Surrogate-model predictions

Compound; Functional; Remark; Work of separation [J/m²]
hexagonal Ho (10-10)/trigonal CaMg2As2 (0001); ML-predicted r2SCAN+rVV10; this method failed a lab check: work of separation; 1.5
orthorhombic Ag3Sn (001)/tetragonal TeO2 (101); ML-predicted r2SCAN+rVV10; this method failed a lab check: work of separation; 0.53
trigonal CaI2 (0001)/scheelite-type CaZnF4 (001); ML-predicted r2SCAN+rVV10; -; 0.24
CuZn (110) on N-terminated ε-Fe2N-type Ta2N (0001); ML-predicted r2SCAN+rVV10; this method has passed no lab check, and failed one on pairs that react; 1.84
cubic SrSe (100)/cubic NaF (100); ML-predicted r2SCAN+rVV10; -; 0.49
hexagonal Co (10-10)/cubic TaC (100); ML-predicted r2SCAN+rVV10; -; 2.78
Pm-3m PaIr3(111) on Pmc21 ScAlN2(100) [wurtzite (11-20)]; ML-predicted r2SCAN+rVV10; this method failed a lab check: work of separation; 2.85
rhombohedral perovskite LaCuO3 (10-14)/cubic BP (110); ML-predicted r2SCAN+rVV10; this method failed a lab check: work of separation; 3.02